Properties predicted by machine learning for real and hypothetical materials (not calculations):

cubic BaF2(111)/orthorhombic Sb2Se3(100) heterojunction | ML-r2SCAN+rVV10 with HSE06 band edges | valence offset (film less substrate) -3.83 eV
orthorhombic Ba2ZnBi2(010)/NiF2(110) (I-42d) heterojunction | ML-r2SCAN+rVV10 with HSE06 band edges | valence offset (film less substrate) 4.30 eV
tetragonal Cu2ZnGeSe4(001)/monoclinic Ba2ZnO3(001) heterojunction | ML-r2SCAN+rVV10 with HSE06 band edges | valence offset (film less substrate) 1.68 eV
P4bm Ba2TiSi2O8(100) on Fd-3m MgRh2O4(100) | ML-r2SCAN+rVV10 with HSE06 band edges | valence offset (film less substrate) -2.21 eV